Approximate values: calculated results with some random noise added.

The short answer is that the approximate HSE metastable transition level below conduction band (+4/+3) for C replacing O in rutile tin dioxide (remark: C_O(+4) may not be converged; the host may rearrange around C_O(+4)) is 0.40 eV.
For the ScIr/c-BN(110) interface (remark: this method failed its lab check), the electron barrier expected from approximate r2SCAN with HSE06 band edges is 3.0 eV.
Approximate HSE06 + spin-orbit coupling puts the segregation energy from the bulk for As replacing Ge at site 5 of an amorphous Ti0.33(Si,Ge)0.67 film in contact with Si0.5Ge0.5 (sample 2, coordination: 5 Ti, 1 Ge, 1 Si) at about -0.91 eV.
Method: approximate r²SCAN; property: segregation energy (from the interior of In0.5Al0.5As); structure: substitutional Bi on the As or P site at the In0.5Al0.5As/InP(001) heterointerface (1.43·10¹⁴ at./cm²); value: 0.02 eV.
